Calculated results with some random noise added

compound	system	functional	remark	result
zinc-blende gallium phosphide	Mg–Cd complex (Mg_Ga–Cd_Ga)	approximate HSE06 hybrid DFT	-	binding energy Eb for Cd_Ga′ + Mg_Ga′ + 2 h⁺ -> (Cd_Ga–Mg_Ga)× (positive = bound) -0.06 eV
monoclinic gallium oxide	vacancy–Ge complex (Va_Ga–Ge_Ga)	approximate HSE06 hybrid DFT	v_Ga can rearrange into a lower defect	binding energy Eb for Ge_Ga• + Va_Ga′′′ -> (Ge_Ga–Va_Ga)′′ (positive = bound) 1.67 eV